Machine-learning estimates, not calculations

At the ML-estimated r2SCAN+rVV10 level, a hexagonal AuSn(10-11)/monoclinic LaNbO4(010) stack (remark: this method failed a lab check: work of separation) shows a work of separation per unit area of 0.54 J m-2.

According to ML-estimated r2SCAN+rVV10, a wurtz-stannite Cu2MgSiSe4(110)/hexagonal GaN(10-10) stack has a work of separation per unit area of 0.78 J m-2.

At the ML-estimated r2SCAN+rVV10 level, a tetragonal ZrH2(101)/tetragonal Ni3P(100) stack shows a work of separation per unit area of 2.81 J m-2.

According to ML-estimated r2SCAN+rVV10, Re(0001) bonded to B-ended aluminium diboride-structured NbB2(0001) (remark: this method has passed no lab check, and failed one on pairs that react) has an interface separation energy of 5.03 J m-2.

At the ML-estimated r2SCAN+rVV10 level, a rhombohedral Ti8C5(01-15)/hexagonal Co(10-10) stack shows a work of separation per unit area of 3.14 J m-2.

According to ML-estimated r2SCAN+rVV10, a cubic LaS(100)/cubic YPt3(110) stack has a work of separation per unit area of 2.89 J m-2.

According to ML-estimated r2SCAN+rVV10, an orthorhombic Cr3C2(001)/cubic Ir(111) stack has a work of separation per unit area of 5.45 J m-2.

At the ML-estimated r2SCAN+rVV10 level, a 3C-Ag(100)/cubic InP(111)B stack (remark: this method failed a lab check: work of separation) shows a work of separation per unit area of 1.43 J m-2.

At the ML-estimated r2SCAN+rVV10 level, P-3m1 CaMg2N2(0001) on Fm-3m PbS(100) shows a work of separation per unit area of 0.79 J m-2.

At the ML-estimated r2SCAN+rVV10 level, a rhombohedral RbPrSe2(0001)/rhombohedral CdCl2(0001) stack shows a work of separation per unit area of 0.18 J m-2.

At the ML-estimated r2SCAN+rVV10 level, Pmmn Cu3Ge(100) on R-3m SrCN2(11-20) (remark: this method failed a lab check: work of separation) shows a work of separation per unit area of 0.77 J m-2.

According to ML-estimated r2SCAN+rVV10, I4/mmm ZrH2(112) on Fm-3m CaF2(111) (remark: this method failed a lab check: work of separation) has a work of separation per unit area of 1.15 J m-2.